Machine-learning estimates, not calculations

[estimated r²SCAN+rVV10] film of TaAs(103) (I41md) on Ag2BaSnS4(010) (I222) (remark: this method failed a lab check: work of separation): work of separation = 0.8 J/m²